Estimates for ideal, clean interfaces

ML-estimated r2SCAN+rVV10 run on LaP (100) (Fm-3m) deposited on BaAl2Te4 (100) (P4/nbm) finished: ideal work of separation = 0.31 J m-2
ML-estimated r2SCAN+rVV10 run on Pm-3m PrHg(100) on I4/mmm TiAl3(101) finished: ideal work of separation = 2.77 J m-2
ML-estimated r2SCAN+rVV10 run on Ga(010) on YAlO3(001) (orthorhombic perovskite structure) (remark: this method failed a lab check: a work of adhesion's change between two substrates) finished: ideal work of separation = 1.03 J m-2
ML-estimated r2SCAN+rVV10 run on Pa-3 CuS2(100) on Fd-3m ZnAl2O4(100) (remark: this method failed a lab check: work of separation) finished: ideal work of separation = 1.1 J m-2